We used a machine-learned model to estimate what the named method would give for every value below; these are not calculations or measurements. Some random noise has been added.

If you need the pair binding energy (neutral defects, positive means attraction) for the Cr(Ge)–Hf(i) center in zincblende SiGe (an ordered alloy), ML-predicted HSE06 gives 2.18 eV.
Property: binding energy (positive if they attract) (between neutral defects); system: a tantalum-on-zinc substitution neighboring a lanthanum-on-zinc substitution in ZnO (zinc(II) oxide); ML-predicted HSE06 value: about 0.2 eV.
System: C_N–Mn_B in c-BN; functional: ML-predicted HSE06; Eb for neutral pair from neutral constituents (isolated defects minus complex): about 1.7 eV.
Going by ML-predicted r2SCAN+rVV10, the film-substrate work of separation (including relaxation, with the impurity remaining on the surface where it is more stable) for an overlayer of Mg(0001) on Ti2N(111) with 1.07 ML of Cr at the buried interface (remark: this method has passed no lab check, and failed one on pairs that react) should be 2.38 J m⁻².
Result for Mg occupying one Si site located at the Si(100)/Sc2Pt boundary (remark: an idealized interface), ML-predicted r2SCAN level, dopant segregation energy (positive if the dopant prefers the semiconductor interior to every interface site): about -3.7 eV.
System: W(110) on SrO-terminated SrTiO3(001) with an amount of S equivalent to 1/3 ML between them (remark: this method failed a lab check: a work of adhesion's change between two substrates); functional: ML-predicted r2SCAN+rVV10; relaxed separation energy per unit area: 0.8 J m⁻².
If ML-predicted HSE06 is used for La on a lattice site complexed with Ni on a lattice site in silicon, the resulting association energy (energy cost of separating the pair) for neutral defects is 2.24 eV.
For a ruthenium-vacancy complex (V_Ge–Ru_Ge) in Ge, ML-predicted HSE06 gives the pair binding energy (positive = bound) for neutral defects as about 1.8 eV.
We report the ML-predicted HSE06 binding energy (positive if they attract) (between neutral defects) for Sb on O's site next to interstitial Li in rutile SnO2 (P42/mnm) as 0.73 eV.
For a system consisting of Si on O's site next to interstitial B in wurtzite ZnO (P63mc), the ML-predicted HSE06 binding energy (positive if they attract) (between neutral defects) is about 2.5 eV.
